Crystal & Symmetry & Method & Result \\
\hline
PbGa2Se2O2 & Cccm & ML-r2SCAN shifted to the HSE06 gap with spin–orbit coupling & refractive index at long wavelengths 2.57 \\
Cd$_3$B$_7$O$_{13}$F & R3c, No. 161 & ML-r2SCAN+U & vibrational free energy (200 K) 104.7 meV/atom \\
NiLa$_4$Al$_3$ & P4/mmm, No. 123 & ML-DFT (r2SCAN) & reflectance (650 nm) 59.1 % \\
Pb$_2$PtPuO$_6$ & C2/m, No. 12 & ML-DFT (r2SCAN) & distance to the next valence band of its spin 0.191 eV \\